The numbers that follow are not calculations or measurements: all are machine-learned estimates of what the specified method would give. Some random noise has been added.

[surrogate r2SCAN] The interface segregation energy for one Mo atom in an interstitial position at the Er/Si(110) interface (remark: an idealized interface) is -2.47 eV.
Note that the surrogate HSE06 pairing energy (isolated neutral defects minus neutral pair, positive if bound) for a complex of one B atom in an interstitial position and an extra vanadium atom between lattice sites at nearest-neighbour separation in cuprite Cu2O is 1.5 eV.
As for Ta(110)/HfO2(001) (tetragonal zirconia structure) with an amount of F equivalent to 0.80 ML between film and substrate (remark: this method failed a lab check: a work of adhesion's change between two substrates), the work of separation (relaxed, with the impurity staying on whichever surface gives the lower energy) with surrogate r2SCAN+rVV10 comes out at 1.1 J/m².
With surrogate HSE06, the binding energy of the added interstitial for the Ag_i defect trapped by the vacancy-dopant cluster SV in germanium (remark: all defects neutral) is 3.41 eV.
The surrogate r2SCAN segregation energy (minimum dopant energy over interface sites minus its energy within the semiconductor) for interstitial H in the interfacial region of NbGa3/SiGe(001) (remark: an idealized interface) is about -1.4 eV.
